Please note that all values here are machine-learned estimates of the indicated method's results, not actual calculations or measurements. Some random noise has been added.

Applied to a pair of adjacent defects in monolayer WS2 comprising substitutional Sc on the W site and Ag substituting for W, ML-estimated HSE06 gives the pair binding strength (energy by which the neutral pair lies below its separate neutral constituents) as about 0.9 eV.
For reference, the ML-estimated HSE06 neutral-pair binding energy for an extra Zr atom on the monolayer adjacent to an added Ni atom on top of the layer in monolayer MoSe2 is about 1.7 eV.
The ML-estimated HSE06 neutral binding energy (referenced to the two isolated neutral defects, positive if pairing is favoured) for Ru at a site normally held by Ti and a single Mo interstitial on neighbouring sites in rutile TiO2 is 4.0 eV.
The ML-estimated HSE06 data give the pair stabilization energy (energy saved by combining two neutral defects into a neutral complex) for a pair of adjacent defects in zinc-blende InP comprising Ru on the In sublattice and an interstitial S atom as 0.7 eV.
The value we adopt for the ML-estimated HSE06 pairing energy (isolated neutral defects minus neutral pair, positive if bound) of the P_N substitutional defect and S substituting for N side by side in GaN (P63mc) is 0.7 eV.
